Surrogate-model predictions

Q: What does ML-predicted r²SCAN+rVV10 give for a hexagonal LaGa₂(101̄1)/tetragonal GeO₂(110) junction (remark: this method failed a lab check: work of separation)?
A: The W_sep is 1.5 J m-2.

Q: What does ML-predicted r²SCAN+rVV10 give for a cubic YZn(111)/α2-Ti₃Al(0001) junction?
A: The W_sep is 3 J m-2.

Q: What does ML-predicted r²SCAN+rVV10 give for a bcc Li(111)/monoclinic TiS₃(001) junction (remark: this method failed a lab check: work of separation)?
A: The W_sep is 1.9 J m-2.

Q: What does ML-predicted r²SCAN+rVV10 give for R-3m Bi(0001) on P-3m1 SiTe2(0001)?
A: The W_sep is 0.4 J m-2.

Q: What does ML-predicted r²SCAN+rVV10 give for I4/m Nb5Te4(100) on P42/m PdS(110) (remark: this method failed a lab check: work of separation)?
A: The W_sep is 0.8 J m-2.

Q: What does ML-predicted r²SCAN+rVV10 give for Fm-3m Al(100) on Fm-3m CeO2(111) (remark: this method failed a lab check: work of separation)?
A: The W_sep is 1.6 J m-2.

Q: What does ML-predicted r²SCAN+rVV10 give for a monoclinic BiVO₄(111̄)/β-TeO₃(011̄2) junction?
A: The W_sep is 0.8 J m-2.

Q: What does ML-predicted r²SCAN+rVV10 give for a cubic SrS(100)/orthorhombic CaCl₂(010) junction?
A: The W_sep is 0.5 J m-2.